Estimated by a model fitted to DFT

surrogate HSE06 hybrid DFT gives Mo on Ga's site next to interstitial N in β-Ga2O3 (C2/m) a binding energy (positive if they attract) (Mo_Ga(+2) + N_i(+2) → Mo_Ga–N_i(+4)) of -1.24 eV.
ML-HSE06 hybrid DFT gives an In-vacancy complex (Vac$_\text{C}$–In$_\text{C}$) in cubic C (carbon) (Fd$\bar{3}$m) a binding energy (positive if they attract) (In_C(-1) + v_C(0) → In_C–v_C(-1)) of 9.37 eV.
surrogate HSE06 hybrid DFT gives a defect pair of an In substitutional on Al and a Cl substitutional on O (In$_\text{Al}$–Cl$_\text{O}$) in alpha-aluminium oxide a binding energy (positive if they attract) (Cl_O(+1) + In_Al(+1) → Cl_O–In_Al(+2)) of 0.09 eV.
ML-HSE06 hybrid DFT predicts that a defect pair of interstitial O and interstitial Cr (O$_\text{i}$–Cr$_\text{i}$) in tungstenite (tungsten disulphide) (P6$_3$/mmc) has a binding energy (positive if they attract) (between neutral defects) of 1.65 eV.